Predictions of a model fitted to DFT for real and hypothetical materials (not simulated directly)

ML-r2SCAN on a learned potential's paths run on Al2Ca6Se in Fm-3m, Se vacancy (Va_{Se}) diffusion, path: the easiest finished: diffusion barrier = 2.4 eV
ML-r2SCAN on a learned potential's paths run on MgGa2GeN4 in P-42m, Ga migration by the vacancy mechanism, charge: 3, path: the easiest finished: diffusion barrier = 2.1 eV